{"formula": "actinium scandium oxide (Ac₃ScO₆)", "sg": "Cmc2₁", "case": "V_O, under the most favorable growth conditions for the defect", "xc": "ML-r2SCAN with HSE06 band edges", "remark": "further charges may be stable", "defect formation energy at mid-gap [eV]": -1.62}
{"formula": "R3m MoS2(0001) on F-43m BP(110)", "xc": "ML-r2SCAN+rVV10", "remark": "this method failed a lab check", "interfacial work of separation [J/m²]": 0.27}
{"formula": "sodium strontium cadmium antimonide (Na₂SrCdSb₂)", "sg": "Pmc2₁", "xc": "ML-HSE", "estimated bandgap energy [eV]": 0.75}
{"formula": "Si₁₋ₓGeₓ (x = 0.3125)/Si₁₋ₓGeₓ (x = 0.65625) grown on Ge₀.₉₀₆₂₅Sn₀.₀₉₃₇₅(001)", "xc": "ML-HSE06+SOC", "remark": "this method failed a lab check", "conduction-band edge of the second layer above that of the first layer [eV]": 0.30}